Estimated by a model fitted to DFT

cubic MgPd(100)/rhombohedral KHoS2(10-11) interface; surrogate r²SCAN+rVV10 (remark: this method failed a lab check: work of separation); work of separation W_sep: 1 J/m²
Pnma IrGe(001) on Fm-3m SrF2(111); surrogate r²SCAN+rVV10 (remark: this method failed a lab check: work of separation); work of separation W_sep: 0.5 J/m²